LaCdAsSe (P3m1) by ML-r2SCAN+rVV10 → hole mass 0.64 m_e
Sr3Ni3(AsO4)4 (C2) by ML-DFT (r2SCAN) → hole mass 16.1 m_e